Cr(110) on Bi2O3(−101) (bismite structure) by ML-r²SCAN+rVV10 with HSE06 band edges => Schottky barrier height for electrons 1.06 eV
Y(0001)/rock salt-type BaO(001) interface by ML-r²SCAN+rVV10 with HSE06 band edges => Schottky barrier height for electrons -0.07 eV